Estimated by a model fitted to DFT

Within ML-estimated r²SCAN+rVV10, a TiAl(101) (P4/mmm)/Cu2SnTe3(101) (Imm2) stack is found to have a work of separation of 1.87 J/m².

an InBi(001) (P4/nmm)/SiO2(001) (I-42d) stack was studied in ML-estimated r²SCAN+rVV10 (remark: this method failed a lab check: work of separation), where its work of separation equals 0.96 J/m².

Within ML-estimated r²SCAN+rVV10, I4/mcm Zr2Ni(101) on Pmc21 AlGaN2(010) [wurtzite (10-10)] (remark: this method failed a lab check: work of separation) is found to have a work of separation of 3.27 J/m².

I4/mcm Hf2Ge(112) on R-3m B6As(01-12) was studied in ML-estimated r²SCAN+rVV10 (remark: this method failed a lab check: work of separation), where its work of separation equals 3.6 J/m².

I4/mcm Co2B(101) on Fm-3m VN(100) was studied in ML-estimated r²SCAN+rVV10, where its work of separation equals 2.73 J/m².

Within ML-estimated r²SCAN+rVV10, an YCu5(10-10) (P6/mmm)/TiSi(210) (Pnma) stack is found to have a work of separation of 2.62 J/m².

a ZrB2(11-20) (P6/mmm)/Mg3BN3(10-10) (P63/mmc) stack was studied in ML-estimated r²SCAN+rVV10 (remark: this method failed a lab check: work of separation), where its work of separation equals 2.47 J/m².

a Cu3Ge(001) (Pmmn)/SrZn2As2(10-11) (P-3m1) stack was studied in ML-estimated r²SCAN+rVV10 (remark: this method failed a lab check: work of separation), where its work of separation equals 1.16 J/m².

Within ML-estimated r²SCAN+rVV10, Pm-3m LaZn(110) on F-43m TbNiSb(110) (remark: this method failed a lab check: work of separation) is found to have a work of separation of 2.05 J/m².

Pm-3m PdCu3(100) on C2/m CoGe(100) was studied in ML-estimated r²SCAN+rVV10, where its work of separation equals 2.98 J/m².

a Ti3InN(100) (Pm-3m)/MgGeP2(101) (I-42d) stack was studied in ML-estimated r²SCAN+rVV10 (remark: this method failed a lab check: work of separation), where its work of separation equals 2.6 J/m².

a ScF3(110) (Pm-3m)/LaFeO3(100) (Pnma) stack was studied in ML-estimated r²SCAN+rVV10, where its work of separation equals 2.19 J/m².